A (010) slab of RhHg$_2$InS$_4$ (C2/m) was studied in ML-r²SCAN, where its surface energy equals 0.4 J/m2.
Within ML-r2SCAN+rVV10, ScSbS (P4/nmm) is found to have a formation energy of -1.4 eV/atom.
Within ML-r²SCAN, La2MgZnIn2O8 (C2) is found to have a shear modulus of 55 GPa.
the largely disordered WY/a-HfO$_2$ interface was studied in ML-r²SCAN (remark: a learned potential made the glass), where its unrelaxed work of separation equals 4.1 J/m².